These calculated values have been blurred a little, so none is exact

Within approximate hybrid DFT (HSE06), the (V_O + N_O) complex in InGaZnO₄ (#10) (alloy with ordered site occupancy) is found to have a transition level above valence band (+2/+1) of 1.44 eV.
Within approximate DFT (r2SCAN), interstitial Be diffusion in CdTe (q = +2) is found to have a migration barrier (in all three dimensions) of 1.55 eV.
Interstitial In diffusion in rutile TiO₂ (#136) (q = +3) was studied in approximate DFT (r2SCAN) (remark: In r2SCAN a form with the displaced host atom further from the guest, or the host further rearranged, lies up to 0.5 eV below the lowest compact form), where its migration barrier (in all three dimensions) equals 1.03 eV.
Within approximate hybrid DFT (HSE06), Cu on Ga's site next to S on As's site in zinc-blende GaAs (F-43m) is found to have a binding energy (positive if they attract) (Fermi level at mid-gap) of 0.95 eV.
The (Sc_Ga + Mg_Ga) complex in GaN was studied in approximate hybrid DFT (HSE06), where its binding energy (positive if they attract) (Mg_Ga(0) + Sc_Ga(0) → Mg_Ga–Sc_Ga(0)) equals -0.34 eV.
The (Mg_Al + Be_Al) complex in AlN was studied in approximate hybrid DFT (HSE06), where its transition level above valence band (+1/0) equals 0.14 eV.
Interstitial vanadium diffusion in 4H-SiC (#186) (q = +2, unpaired electrons: 3) was studied in approximate hybrid DFT (HSE06), where its migration barrier (within the (0 0 1) plane) equals 3.85 eV.
Within approximate hybrid DFT (HSE06), the (P_Si + In_Si) complex in Si is found to have a binding energy (positive if they attract) (Fermi level at the valence band's top) of 0.84 eV.
Within approximate hybrid DFT (HSE06), F on O's site next to N on O's site in bixbyite In2O3 (Ia-3) is found to have a binding energy (positive if they attract) (F_O(+1) + N_O(0) → F_O–N_O(+1)) of -0.08 eV.
N on O's site next to Zr on Sc's site in cubic Sc2O3 (Ia-3) was studied in approximate hybrid DFT (HSE06) (remark: N_O–Zr_Sc(+5) has rearranged away from the named sites; N_O–Zr_Sc(+5) may not be converged), where its binding energy (positive if they attract) (N_O(+4) + Zr_Sc(+1) → N_O–Zr_Sc(+5)) equals -0.74 eV.
Within approximate hybrid DFT (HSE06), the (Hᵢ + N_Te) complex in ZnTe (remark: the host may rearrange around N_Te–H_i(-2)) is found to have a transition level below conduction band (0/-2) of 0.4 eV.
Within approximate hybrid DFT (HSE06), the (Oᵢ + Al_Si) complex in beta-Si₃N₄ (#176) is found to have a transition level above valence band (0/-1) of 1.02 eV.